Rough figures, taken from calculations and perturbed at random.

Entry for Ba on Hf's site next to N on O's site in monoclinic HfO2 (P21/c) (remark: Ba_Hf–N_O(0) has rearranged away from the named sites; the host may rearrange around Ba_Hf–N_O(0)): approximate HSE metastable (1+/0) defect level below the bottom of the conduction band = about 3.36 eV.
What does approximate HSE give for the metastable (5+/4+) defect level below the bottom of the conduction band of C on O's site next to C on O's site in HfZrO4 (Pc, an ordered alloy) (remark: a level of C_O–C_O may be missing)? 4.9 eV.
When the P–Zr complex (P_Si–Zr_Si) in alpha-quartz silicon dioxide is treated with approximate HSE, the metastable (1+/0) defect level below the bottom of the conduction band is 1.50 eV.
In the approximate HSE description of Se on P's site next to a vacancy of P in zinc-blende InP (F-43m) (remark: the host may rearrange around Se_P–v_P(0)), the metastable (1+/0) defect level below the bottom of the conduction band is about 0.7 eV.
We consider the Si–vacancy complex (Si_Hf–V_O) in hafnium orthosilicate (I41/amd, #141), for which the approximate HSE metastable (1+/0) defect level below the bottom of the conduction band is about 3.5 eV.
System: a Zr dopant on a Sc site (Zr_Sc) in cubic scandia; functional: approximate HSE; metastable (1+/0) defect level below the bottom of the conduction band: about -0.12 eV.
In approximate HSE, the metastable (4+/3+) defect level below the bottom of the conduction band associated with the C–La complex (C_O–La_Al) in sapphire (aluminum oxide) (remark: C_O–La_Al(+4) may not be converged; the host may rearrange around C_O–La_Al(+4)) is about 6.1 eV.
For the As–Li complex (As_N–Li_Ga) in wurtzite gallium(III) nitride (remark: As_N–Li_Ga(+4) can rearrange into a lower defect; As_N–Li_Ga(+4) may not be converged; As_N–Li_Ga can rearrange into a lower defect; a lower state of As_N–Li_Ga(+4) may be missing), the approximate HSE metastable (4+/3+) defect level below the bottom of the conduction band is about 3.0 eV.
The metastable (1+/0) defect level below the bottom of the conduction band that approximate HSE assigns to the Ge–vacancy complex (Ge_La–V_O) in hexagonal lanthana (P-3m1, #164) is about 0.47 eV.
Estimated metastable (2+/1+) defect level below the bottom of the conduction band for the Cd–P complex (Cd_Ga–P_N) in wurtzite gallium(III) nitride (remark: Cd_Ga–P_N can rearrange into a lower defect) (approximate HSE): about 3.21 eV.
In the approximate HSE description of Ge on Si's site next to Ge on Si's site in alpha-quartz SiO2 (P3221), the metastable (0/1−) defect level below the bottom of the conduction band is about -0.2 eV.
